Wherever a method is named below, the value is a machine-learned estimate of what it would give, not a calculation or measurement. Some random noise has been added.

With the ML-r²SCAN functional, the relaxed interfacial work of separation for Cu(111) deposited over 7.0 atoms of P per square nanometre on TiN(001) (rock salt type) (remark: not checked against measurements) works out to 0.6 J m⁻².
The ML-r2SCAN+rVV10 functional places the work of separation after relaxation for Pt(111) bonded to Ni2B(101) (CuAl2 type) with Cl at an areal density of 13.6 nm^-2 in between (remark: this method has passed no lab check, and failed one on pairs that react) at about 1.9 J m⁻².
ML-r²SCAN relaxed separation work for the Ni(111)/TaN-terminated TaN(11-21) (ε-TaN structure) stack with a sheet density of 3.8e14 F atoms per cm² between the layers (remark: not checked against measurements): 1.4 J m⁻².
For a film of Pt(001) on PtCoO2(11-20) (delafossite type) with Cl at a dose of 5.8e14 cm^-2 at the interface (remark: this method has passed no lab check, and failed one on pairs that react), the ML-r2SCAN+rVV10 relaxed separation energy per unit area is 1.35 J m⁻².
For the separation energy per unit area (after relaxation, impurity kept on the side that minimizes the energy) for an overlayer of Au(111) on KCl(001) (rock salt type) with S at an areal density of 8.6 nm^-2 at the buried interface (remark: this method failed a lab check: a work of adhesion's change between two substrates), the ML-r2SCAN+rVV10 value is 0.4 J m⁻².
In the case of Au(111) deposited over C at 5.2 atoms per nm² on Ta-terminated Ta2N(0001) (ε-Fe2N type) (remark: not checked against measurements), the work of separation after relaxation from ML-r²SCAN is 2.08 J m⁻².
For Cu(001) on N-terminated TaN(0001) (tungsten carbide structure) with 5.8e14 atoms/cm² of B trapped beneath the film (remark: this method has passed no lab check, and failed one on pairs that react), we find the ML-r2SCAN+rVV10 impurity-modified work of separation to be 2.0 J m⁻².
Our ML-r²SCAN estimate of the relaxed work of separation (impurity left on the energetically preferred surface) for Sn(100) in contact with Al2O3(100) (β-gallia structure) across an interface containing 3.1 atoms of O per square nanometre (remark: not checked against measurements) is 0.45 J m⁻².
What does ML-r²SCAN give for the relaxed separation work (lower of the values for leaving the impurity on the film or on the substrate) of Na(110) bonded to TiSi2(001) (C54 structure) with a sheet density of 7.1e14 O atoms per cm² in between (remark: not checked against measurements)? 1.35 J m⁻².
For Pd(111) deposited over 2.2e14 atoms/cm² of F on ZnWO4(010) (wolframite type) (remark: this method failed a lab check: a work of adhesion's change between two substrates), the relaxed separation work expected from ML-r2SCAN+rVV10 is 0.9 J m⁻².
Applied to the interface between Cr(110) and YSi(111) (CrB type) containing F at a dose of 7.4e14 cm^-2 (remark: not checked against measurements), ML-r²SCAN gives the relaxed separation energy per unit area as about 1.79 J m⁻².
For Co(0001)/CeO2(111) (fluorite type) with 11.8 F atoms per square nanometre between film and substrate (remark: this method failed a lab check: a work of adhesion's change between two substrates), the relaxed separation work expected from ML-r2SCAN+rVV10 is 0.9 J m⁻².
We report the ML-r²SCAN relaxed work of separation (cost per unit area of detaching the film, with the impurity on the more favourable face) for Cr(110) on NaCl(001) (rock salt type) with 6.5 atoms of S per square nanometre where the two meet (remark: not checked against measurements) as 0.21 J m⁻².
Q: What is the ML-r²SCAN relaxed film-substrate work of separation for Cu(111)/HfO2(-111) (baddeleyite structure) with a sheet density of 6.9e14 Cr atoms per cm² between film and substrate (remark: not checked against measurements)? A: 1.4 J m⁻².
This section concerns Na(110) on SnO(001) (litharge type) with a sheet density of 7.0e14 Al atoms per cm² between them (remark: this method failed a lab check: a work of adhesion's change between two substrates), whose relaxed separation work (lower of the values for leaving the impurity on the film or on the substrate) in ML-r2SCAN+rVV10 is 0.24 J m⁻².
Next is the Sc(0001)/Si2N2O(110) (sinoite type) boundary decorated with 13.9 atoms/nm² of N (remark: this method failed its lab check), where ML-r2SCAN+rVV10 puts the work of separation (relaxed separated slabs minus the joined interface, per unit area, with the impurity on its preferred side) at about 1.7 J m⁻².
